Throughout this document, values are a machine-learned model's estimates of what the named functional would produce, not calculations or measurements. Some random noise has been added.

Note on Ag on Si's site next to As on Si's site in zinc-blende SiGe (F-43m, an ordered alloy): binding energy (positive if they attract) (between neutral defects) with estimated HSE is 0.8 eV.
For a Ru–S defect pair (Ru_i–S_Ge) in diamond-cubic Ge, the estimated HSE association energy (energy cost of separating the pair) for neutral pair from neutral constituents is 1.7 eV.
Within the estimated HSE approximation, the incremental interstitial binding energy for the complex formed when an extra Mn atom between lattice sites joins a dopant-vacancy complex of composition B4V in germanium (Ge) (remark: all defects neutral) takes the value 3.4 eV.
The estimated HSE data give the pairing energy (energy released on pairing) for neutral pair from neutral constituents for As on Si's site next to Pd on Si's site in zinc-blende SiGe (F-43m, an ordered alloy) as about 1.1 eV.
The entry for the In–Ag complex (In_Si–Ag_Ge) in zinc blende Si₀.₅Ge₀.₅ (F4̄3m, no. 216, alloy with ordered site occupancy) records the estimated HSE association energy for neutral defects (> 0 is attractive) as 0.6 eV.
Within estimated HSE, the binding energy (energy released on pairing) for neutral defects for a Si vacancy adjacent to an Y-for-Si substitution in zinc-blende Si$_{0.5}$Ge$_{0.5}$ (modeled as an ordered alloy) comes to 3.11 eV.
Turning to the complex formed when Ta at an interstitial site joins the vacancy-centred Zn3V cluster in Si (remark: all defects neutral), the estimated HSE stepwise interstitial binding energy amounts to 2.3 eV.
